tetragonal MnMg2Si3 (P4/mmm), neutral Mg monovacancy (V_Mg), Mg-rich regime
functional: ML-r2SCAN meta-GGA
formation energy: 0.58 eV